InNp2O6 [P42/mnm] by ML-r2SCAN => bulk modulus B<sub>0</sub> 176 GPa